Machine-learning estimates (not first-principles results):

ML-r2SCAN+rVV10 gives a film of cubic Pt(100) on rhombohedral MnTiO<sub>3</sub>(0001) a d<sub>min</sub> (film–substrate) of 2.34 Å.